Estimated by a model fitted to DFT

formula & space group & case & functional & remark & result \\
\hline
2H-molybdenum disulphide & - & pair made of a Ti-for-Mo substitution and a La-for-Mo substitution (TiMo–LaMo) & ML-predicted HSE06 & - & binding energy (positive if they attract) (La_Mo(-1) + Ti_Mo(-1) → La_Mo–Ti_Mo(-2)) -0.02 eV \\
ZnTe (zinc telluride) & No. 216 & Hf diffusing interstitially, zinc-blende, charge state 0 & ML-estimated r2SCAN & - & migration barrier 1.41 eV \\
zincblende Si$_{0.5}$Ge$_{0.5}$ & - & pair made of the O interstitial and the Fe interstitial (O$_{i}$–Fe$_{i}$), chemically ordered alloy & estimated HSE06 & - & binding energy (positive if they attract) (Fermi level at the conduction band's bottom) 0.39 eV \\
zincblende boron nitride & - & pair made of a Ta-for-B substitution and a Sr-for-B substitution (TaB–SrB) & ML-estimated HSE06 & shallow levels aren't counted & transition level below conduction band (-1/-2) 0.01 eV \\
wurtzite AlN & P63mc & Cl on N's site next to interstitial N & estimated HSE06 & - & binding energy (positive if they attract) (between neutral defects) 3.74 eV \\
zincblende aluminum arsenide & - & pair made of a Cl-for-As substitution and a C-for-As substitution (ClAs–CAs) & ML-predicted HSE06 & - & binding energy (positive if they attract) (between neutral defects) 1.94 eV \\
zincblende indium(III) phosphide & No. 216 & pair made of a S-for-P substitution and antisite In on the P sublattice (SP–InP) & ML-estimated HSE06 & - & binding energy (positive if they attract) (In_P(+1) + S_P(+1) → In_P–S_P(+2)) -0.18 eV \\
corundum (aluminum oxide) & - & pair made of a Sb-for-Al substitution and a N-for-O substitution (SbAl–NO) & surrogate HSE06 & shallow levels aren't counted & transition level above valence band (+1/-1) 5.42 eV \\